Surrogate-model predictions

ML-HSE06 gives Re on B's site next to Zr on B's site in BN (space group F-43m) a binding energy (positive if they attract) (Re_B(+1) + Zr_B(+1) → Re_B–Zr_B(+2)) of -0.06 eV.

ML-HSE06 predicts that Ta substituting for Zr immediately neighbouring Ge at a site normally held by Hf in HfZrO4 (space group Pc) (an ordered alloy) has a binding energy associated with Ge_Hf(-2) + Ta_Zr(-1) → Ge_Hf–Ta_Zr(-3) of 0.01 eV.

surrogate HSE06 gives substitutional Sr on the Hf site paired with a single Be atom replacing Hf at nearest-neighbour distance in polar orthorhombic HfO2 an energy lowering upon pairing, Be_Hf(0) + Sr_Hf(0) → Be_Hf–Sr_Hf(0) of 2.13 eV.

surrogate HSE06 predicts that Mn occupying one La site as a nearest neighbour of an interstitial O atom in hexagonal La2O3 (space group P-3m1) has a neutral complex dissociation energy of 0.37 eV.

ML-predicted HSE06 gives the Ga_N-Be_i complex in wurtzite AlN (space group P63mc) a reaction energy gain for Ga_N(-1) + Be_i(+2) → Ga_N–Be_i(+1) of 2.39 eV.

ML-predicted HSE06 predicts that the Ge_Ga-Zr_Ga complex in wurtzite GaN has a binding energy (positive if they attract) (Fermi level at mid-gap) of -0.42 eV.

surrogate HSE06 predicts that a complex of Mg at an Al site and Mg at an Al site in α-Al2O3 has a defect-pair binding energy for Mg_Al(0) + Mg_Al(+1) → Mg_Al–Mg_Al(+1) of 0.51 eV.

ML-HSE06 predicts that Mg on In's site next to interstitial Na in zinc-blende InP (space group F-43m) has a stabilization energy of the pair in Mg_In(-1) + Na_i(+1) → Mg_In–Na_i(0) of 0.39 eV.